Within ML-r2SCAN, Hf$_{2}$VIr$_{3}$ (#166) is found to have an ε$_{2}$ at 1 eV excluding the intraband (Drude) term of 36.9.
Within ML-r2SCAN, Ta2VN2 (C2/m) is found to have an ε$_{2}$ at 1 eV excluding the intraband (Drude) term of 35.6.
V$_{5}$Co$_{4}$In (#123) was studied in ML-r2SCAN, where its ε$_{2}$ at 1 eV excluding the intraband (Drude) term equals 33.7.
Within ML-r2SCAN, Ba$_{2}$Ta$_{18}$Te$_{5}$O$_{12}$ (#1) is found to have an ε$_{2}$ at 1 eV excluding the intraband (Drude) term of 12.0.
Al$_{2}$Ir$_{4}$AgGe$_{3}$ (#115) was studied in ML-r2SCAN, where its ε$_{2}$ at 1 eV excluding the intraband (Drude) term equals 25.0.
Within ML-r2SCAN+rVV10, Ba$_{2}$RhN (#160) is found to have an ε$_{2}$ at 1 eV excluding the intraband (Drude) term of 12.8.
Ca$_{2}$Pt$_{3}$Al$_{2}$ (#63) was studied in ML-r2SCAN, where its ε$_{2}$ at 1 eV excluding the intraband (Drude) term equals 36.1.
Cu2SnO3 (Imm2) was studied in ML-r2SCAN+rVV10, where its ε$_{2}$ at 1 eV excluding the intraband (Drude) term equals 6.4.